Surrogate-model predictions

{"compound": "Fm-3m NaCl(100) on P-3m1 SrMg2Sb2(0001)", "method": "estimated r2SCAN+rVV10", "W_sep [J m-2]": 0.48}
{"compound": "Ir(001)/Ta2B(101)", "method": "estimated r2SCAN+rVV10", "remark": "this method has passed no lab check, and failed one on pairs that react", "W_sep [J m-2]": 6.16}
{"compound": "cubic LaRh2(111) grown on trigonal MgO2H2(0001)", "method": "estimated r2SCAN+rVV10", "remark": "this method failed a lab check: work of separation", "W_sep [J m-2]": 1.14}
{"compound": "orthorhombic IrGe(011) grown on rutile CoF2(101)", "method": "estimated r2SCAN+rVV10", "remark": "this method failed a lab check: work of separation", "W_sep [J m-2]": 0.81}
{"compound": "CsCl-type SmRh(110) grown on orthorhombic ScAlO3(110)", "method": "estimated r2SCAN+rVV10", "remark": "this method failed a lab check: work of separation", "W_sep [J m-2]": 1.99}
{"compound": "cubic BaMoO3(100) grown on hexagonal LaGa2(10-12)", "method": "estimated r2SCAN+rVV10", "W_sep [J m-2]": 2.2}
{"compound": "tetragonal TiAl(001) grown on fcc Al(100)", "method": "estimated r2SCAN+rVV10", "W_sep [J m-2]": 4.78}
{"compound": "tetragonal Nb4O5(201) grown on trigonal Co2AlSi2(0001)", "method": "estimated r2SCAN+rVV10", "W_sep [J m-2]": 1.85}
{"compound": "hexagonal Hf5Si3(10-10) grown on cubic MgAl2O4(110)", "method": "estimated r2SCAN+rVV10", "remark": "this method failed a lab check: work of separation", "W_sep [J m-2]": 2.2}
{"compound": "cubic Sc3InN(100) grown on CsCl-type YbIn(110)", "method": "estimated r2SCAN+rVV10", "W_sep [J m-2]": 1.92}
{"compound": "R-3m BaNiF6(10-10) on P63mc CdS(11-20)", "method": "estimated r2SCAN+rVV10", "W_sep [J m-2]": 0.5}
{"compound": "monoclinic SrNb2O6(010) grown on cubic AlP(110)", "method": "estimated r2SCAN+rVV10", "W_sep [J m-2]": 0.86}
{"compound": "V(110)/rutile-structured TiO2(101)", "method": "estimated r2SCAN+rVV10", "remark": "this method failed a lab check: a work of adhesion's change between two substrates", "W_sep [J m-2]": 3.19}
{"compound": "fcc Rh(100) grown on fcc Al(110)", "method": "estimated r2SCAN+rVV10", "W_sep [J m-2]": 5.61}
{"compound": "monoclinic Ir4Si5(100) grown on α-Pt2Si(112)", "method": "estimated r2SCAN+rVV10", "W_sep [J m-2]": 2.6}
{"compound": "R-3m GeSb2Te4(0001) on P-3m1 Hf2N2S(0001)", "method": "estimated r2SCAN+rVV10", "W_sep [J m-2]": 0.31}
{"compound": "bcc Cr(111) grown on hexagonal NbSe2(0001)", "method": "estimated r2SCAN+rVV10", "W_sep [J m-2]": 2.46}
{"compound": "tetragonal Zr2Ni(110) grown on L12 VRh3(110)", "method": "estimated r2SCAN+rVV10", "W_sep [J m-2]": 5.45}
{"compound": "hexagonal Mg(0001) grown on hexagonal CaAgP(10-10)", "method": "estimated r2SCAN+rVV10", "remark": "this method failed a lab check: work of separation", "W_sep [J m-2]": 1.68}
{"compound": "P6/mmm HfB2(0001) on Fd-3m YRh2(111)", "method": "estimated r2SCAN+rVV10", "W_sep [J m-2]": 5.38}
{"compound": "CrB-type NiB(010) grown on orthorhombic Ti6Ge5(110)", "method": "estimated r2SCAN+rVV10", "W_sep [J m-2]": 3.04}
{"compound": "hexagonal Nb2AlC(0001) grown on zircon-type CaCrO4(110)", "method": "estimated r2SCAN+rVV10", "remark": "this method failed a lab check: work of separation", "W_sep [J m-2]": 3.04}
{"compound": "Pbcn V2C(111) on P6/mmm CoSn(10-10)", "method": "estimated r2SCAN+rVV10", "W_sep [J m-2]": 3.69}
{"compound": "orthorhombic ScSi(111) grown on hexagonal Nb2GaC(0001)", "method": "estimated r2SCAN+rVV10", "W_sep [J m-2]": 3.76}